Surrogate-model predictions

According to estimated HSE06, migration of interstitial calcium in Sc2O3 (space group Ia-3) (bixbyite, charge +2) has a rate-limiting migration barrier of 1.79 eV.
According to estimated r2SCAN, Cd_Ge + V_Ge complex with charge +2 in Ge (space group Fd-3m) (diamond-cubic) has an activation energy for migration of 1.08 eV.
At the surrogate r2SCAN level, interstitial Pd atoms [+1] in GeO2 (space group P3121) (α-quartz) shows an energy barrier for diffusion (excluding formation) of 0.49 eV.
At the surrogate r2SCAN level, Sb in interstitial configuration with charge +3 in AlN (space group P63mc) (wurtzite) shows an energy barrier for diffusion (excluding formation) of 1.99 eV.
According to ML-estimated r2SCAN, the Se interstitial carrying total charge +2 in rhombohedral LiTaO3 has a migration barrier of 1.62 eV.
According to ML-estimated r2SCAN, interstitially diffusing Ga carrying total charge 0 in Si2N2O (orthorhombic) has a kinetic barrier to long-range diffusion of 0.68 eV.
According to estimated r2SCAN, interstitial Fe [0] in Cu2O (cuprite) has a long-range migration barrier of 0.32 eV.
According to surrogate r2SCAN, Pd_i, q = +3 in HfSiO4 (zircon-type) has a rate-limiting migration barrier of 0.88 eV.
According to ML-predicted r2SCAN, the interstitial S atom in charge state 0 in HfZrO4 (ordered ferroelectric) has a migration energy of 0.95 eV.
At the ML-predicted HSE06 level, the +1 state of In_i in CdTe (zinc-blende) shows a rate-limiting migration barrier of 0.87 eV.
At the surrogate r2SCAN level, N_Si + V_Si complex in charge state 0 in SiC (space group P63mc) (4H) shows a rate-limiting migration barrier of 6.55 eV.
According to ML-estimated r2SCAN, vacancy-mediated As diffusion in Ni (space group Fm-3m) (fcc, on Ni's site, paired with a vacancy of Ni) has a long-range migration barrier of 1.25 eV.
At the ML-r2SCAN level, interstitially diffusing S carrying total charge 0 in bixbyite Y2O3 shows a migration barrier of 1.27 eV.
At the estimated HSE06 level, the +1 state of the interstitial Fe atom in SnO (space group P4/nmm) (tetragonal) shows an energy barrier for diffusion (excluding formation) of 0.54 eV.
At the ML-predicted r2SCAN level, interstitially diffusing P in charge state 0 in WSe2 (bulk 2H) shows a migration barrier of 0.88 eV.
At the ML-estimated r2SCAN level, Zr migration by the interstitial mechanism in BeO (space group P63mc) (wurtzite, charge +4) shows a migration barrier of 2.58 eV.